Surrogate-model predictions

crystal, theory, remark, interfacial work of separation [J m-2]
Fm-3m Al(111) on Pnma MoGe2(001), surrogate r2SCAN+rVV10, -, 3.08
Pnma ZrGe(110) on P63/mmc Os(10-11), surrogate r2SCAN+rVV10, -, 4.07
P63/mmc Cd(0001) on Fd-3m TiW(100) [bcc (100)], surrogate r2SCAN+rVV10, -, 2.28
MoO2(101) (P4_2/mnm)/Ti3Ge(101) (I-4) junction, surrogate r2SCAN+rVV10, -, 4.01
NbPd3(001) (I4/mmm)/PbCl2(100) (Pnma) junction, surrogate r2SCAN+rVV10, this method failed a lab check: work of separation, 1.53
KHoS2(0001) (R-3m)/InSe(0001) (P6_3/mmc) junction, surrogate r2SCAN+rVV10, -, 0.23
Pmmn Ag3Sn(001) on P63/mmc VP(10-10), surrogate r2SCAN+rVV10, -, 1.51
HfB2(11-20) (P6/mmm)/LiPd(0001) (P-6m2) junction, surrogate r2SCAN+rVV10, -, 3.82
Cu(110) (Fm-3m)/LaRh2(110) (Fd-3m) junction, surrogate r2SCAN+rVV10, -, 3.18
Os(0001) (P6_3/mmc)/YOF(0001) (R-3m) junction, surrogate r2SCAN+rVV10, this method failed a lab check: work of separation, 0.6
Ni2Si(100) (Pnma)/YZn(111) (Pm-3m) junction, surrogate r2SCAN+rVV10, -, 3.54
TiSi(110) (Pnma)/4H SiC(10-10) junction, surrogate r2SCAN+rVV10, this method failed a lab check: work of separation, 2.68
P-6m2 WC(10-11) on R-3m Bi2Te3(0001), surrogate r2SCAN+rVV10, this method failed a lab check: work of separation, 1.58
Ti2InN(0001) (P6_3/mmc)/PbSb2O6(11-20) (P-31m) junction, surrogate r2SCAN+rVV10, this method failed a lab check: work of separation, 5.02
Ta(100) (Im-3m)/Pt2Si3(0001) (P6_3/mmc) junction, surrogate r2SCAN+rVV10, -, 4.32
SrMg2Sb2(0001) (P-3m1)/V2MoO8(010) (Cmm2) junction, surrogate r2SCAN+rVV10, -, 1.43
P4/nmm PrOCl(001) on P42/nmc HfO2(001), surrogate r2SCAN+rVV10, -, 0.38
Pm-3m CoGa(111) on Fd-3m LaRu2(111), surrogate r2SCAN+rVV10, -, 3.18
P63/mcm Hf5Si3(10-11) on P63/mmc Co(10-11), surrogate r2SCAN+rVV10, -, 4.02
Fm-3m Mg2Sn(110) on Fm-3m BaTe(100), surrogate r2SCAN+rVV10, -, 0.45
interface between Mo(110) and Si-terminated W5Si3-structured Mo5Si3(110), surrogate r2SCAN+rVV10, "this method has passed no lab check, and failed one on pairs that react", 4.17
TiSb2(112) (I4/mcm)/Mg2PN3(100) (Cmc2_1) junction, surrogate r2SCAN+rVV10, this method failed a lab check: work of separation, 1.35
Hf5Ge3(10-10) (P6_3/mcm)/ScAs(100) (Fm-3m) junction, surrogate r2SCAN+rVV10, -, 2.39
TaP(101) (I4_1md)/LaSF(001) (P4/nmm) junction, surrogate r2SCAN+rVV10, this method failed a lab check: work of separation, 1.02
VNi3(001) (I4/mmm)/RuAl(110) (Pm-3m) junction, surrogate r2SCAN+rVV10, -, 5.09
Pr2O3(110) (Ia-3)/InGaP2(112) (P-4m2) [zincblende (110)] junction, surrogate r2SCAN+rVV10, -, 1.45
I4/mmm In(001) on P63/mmc La(0001), surrogate r2SCAN+rVV10, -, 2.05
Ga2AsP(100) (P-4m2) [zincblende (110)]/CaSnO3(01-12) (R-3) junction, surrogate r2SCAN+rVV10, -, 1.24
NiSi2(111) (Fm-3m)/SrHg(100) (Pm-3m) junction, surrogate r2SCAN+rVV10, -, 2.18
Er(0001) (P6_3/mmc)/W5Si3(110) (I4/mcm) junction, surrogate r2SCAN+rVV10, -, 3.72
interface between Cu3Au(111) and rock salt-structured ZrN(110), surrogate r2SCAN+rVV10, "this method has passed no lab check, and failed one on pairs that react", 2.76
P63/mmc PtSb(10-10) on I4/mmm In(101), surrogate r2SCAN+rVV10, -, 1.29